Rough figures, taken from calculations and perturbed at random

| Compound | Symmetry | System | Functional | Remark | Result |
|---|---|---|---|---|---|
| monoclinic ZrO2 | - | Hf substituting for Zr as a nearest neighbour of substitutional Sc on the Zr site | approximate HSE06 | - | binding energy for all-neutral constituents -0.31 eV |
| cubic diamond (C) | - | nearest-neighbor pair of interstitial carbon and beryllium replacing a carbon atom | approximate HSE06 | Be_C–C_i(+2) has rearranged away from the named sites; Be_C–C_i(0) has rearranged away from the named sites | +2/0 level relative to the VBM 2.68 eV |
| α-quartz GeO2 | - | P at a Ge site paired with Si replacing a Ge atom | approximate HSE06 | P_Ge–Si_Ge(-1) has rearranged away from the named sites; the host may rearrange around P_Ge–Si_Ge(-1); the host may rearrange around P_Ge(-1) | binding energy of the pair in charge state -1 -0.16 eV |
| alpha-Al2O3 | R-3c | substitutional Hf on the Al site and La on the Al sublattice on neighbouring sites | approximate HSE06 | some electrons of Hf_Al–La_Al(-2) may be the host's own; the host may rearrange around Hf_Al–La_Al(-2); some electrons of Hf_Al(-2) may be the host's own | binding energy associated with Hf_Al(-2) + La_Al(0) → Hf_Al–La_Al(-2) 0.82 eV |